# Neural-network predictions for possibly hypothetical materials (not simulated directly)

Task: estimate the ML model of a dielectric-dependent hybrid with spin–orbit coupling result for the SrHfO3–LaSc0.75Y0.25O3 heterointerface on a (001) SrZr0.25Hf0.75O3 substrate (remark: this method failed a lab check).
Answer: electron barrier from the first layer into the second 0.41 eV